Estimates, from a fitted model

In contrast, Fe0.6Ti1.4O3 has an ML-estimated elastic stiffness constant C11 of 360 GPa. In contrast, Cs3PtF7 has an ML-estimated elastic stiffness constant C11 of 41 GPa.